Estimates, from a fitted model

Columns: ML-estimated Poisson ratio; ML-estimated temperature of fusion [K]
europium monosilicide 0.22, 1597
cubic Ta₂Ti₂C₃O (Fm3̄m, #225) 0.23, 3134
TaLa₃O₇ 0.27, 2482
AlMo₂C 0.26, 2185
MgTiCo2Sb2 0.27, 1380
GaPdYb 0.35, 1247
In₂Ti₂Hf₃O₃ 0.29, 1927
Zr₀.₉₈Ti₀.₀₂N₀.₉₄ 0.25, 3278
Ta0.5Nb0.5C0.994 (Fm-3m) 0.23, 3828
Lu₃Se₆Ga₂ 0.27, 1511
Cd₃CO₅ 0.37, 1445
tetragonal Sr₃As (I4̄, #82) 0.27, 1262
Ni₂ZrZnSb₂ 0.29, 1375
TbNbMo 0.35, 1727
RhNiFe 0.32, 1567
YMn10V2 0.19, 1423